Neural-network predictions for possibly hypothetical materials:

hexagonal MoS2(0001)/ferroelectric orthorhombic ZrO2(100) interface, fit 2
functional: ML-r2SCAN+rVV10
remark: this method failed a lab check
ideal work of separation (W_sep): 0.38 J/m^2